Estimates, from a fitted model

# ML-estimated band gap [electron volts]; ML-estimated thermal conductivity [W/(cm K)]; ML-estimated Debye temperature [kelvins]; ML-estimated formation enthalpy [eV atom⁻¹]
Ba₃P₂ = 1.1 0.010 190 -1.18
Cr₂K₃Sb₃S₁₂ = 1.4 0.010 210 -0.74
Pb₀.₈₈Sr₀.₁₂S = 1.0 0.008 200 -0.71
RbBi0.8Sb0.2S2 = 1.2 0.0052 180 -0.78
AlBS₃ = 3.6 0.041 400 -0.91
PtMgNd₂O₆ = 2.5 0.033 420 -2.79
In₂Ag₂SiS₆ = 2.4 0.0072 220 -0.63
AgRb₂KF₆ = 2.1 0.013 230 -2.31